Estimates from a network trained on simulations for known or invented materials (not first-principles results)

[ML-DFT (r2SCAN)] OsTl on amorphous SiO2 (remark: a learned potential made the glass; this method failed a lab check): effective work function = 3.7 eV
[ML-DFT (r2SCAN)] Sc2CrMnSi (#160): bulk modulus = 78 GPa
[ML-r²SCAN+rVV10] Zr0.55Ga0.45O1.403N0.248 glass (remark: a learned potential made the glass): density = 5.4 g/cm³
[ML-r²SCAN+rVV10] Ca2GeSe4 (#62): formation energy = -1.4 eV/atom